Neural-network predictions for possibly hypothetical materials (not simulated directly).

We ran ML-r2SCAN meta-GGA on Li20Bi9As3 (No. 140) and found that its resistivity × MFP, worst axis is 183 ×10⁻¹⁶ Ω m².
When Ga7N6 (P3m1) is calculated with ML-r2SCAN meta-GGA, the resistivity × MFP, worst axis is 524 ×10⁻¹⁶ Ω m².